Estimates for ideal, clean interfaces

formula; method; remark; work of separation W_sep [J/m²]
P4/mmm MnPt(101) on C2/m Nb6C5(021); ML-predicted r2SCAN+rVV10; -; 3.45
monoclinic zirconium triselenide (001) grown on hexagonal tungsten disulfide (0001); ML-predicted r2SCAN+rVV10; -; 0.3
tetragonal molybdenum dioxide (101) grown on hexagonal potassium phosphide (10-10); ML-predicted r2SCAN+rVV10; this method failed a lab check: work of separation; 1.04
rhombohedral antimony (0001) grown on hexagonal Ta5N6 (0001); ML-predicted r2SCAN+rVV10; -; 1.79
monoclinic tantalum diantimonide (20-1) grown on tetragonal molybdenum dioxide (101); ML-predicted r2SCAN+rVV10; -; 1.22
cubic YbHg (100) grown on orthorhombic Pt3Ge2 (101); ML-predicted r2SCAN+rVV10; -; 3.05
hcp erbium (0001) grown on cubic ScPt (110); ML-predicted r2SCAN+rVV10; -; 2.78
hexagonal PtSn (10-10) grown on trigonal CaMg2Bi2 (0001); ML-predicted r2SCAN+rVV10; this method failed a lab check: work of separation; 1.45
tetragonal tin monoxide (001) grown on orthorhombic molybdenum trioxide (100); ML-predicted r2SCAN+rVV10; -; 0.62
orthorhombic Cu2SnTe3 (121) grown on orthorhombic gadolinium scandate (110); ML-predicted r2SCAN+rVV10; this method failed a lab check: work of separation; 0.76
cubic silicon (100) grown on orthorhombic iron disilicide (110); ML-predicted r2SCAN+rVV10; -; 2.24
gallium (010) in contact with FeB-type zirconium monosilicide (210); ML-predicted r2SCAN+rVV10; this method has passed no lab check, and failed one on pairs that react; 2.05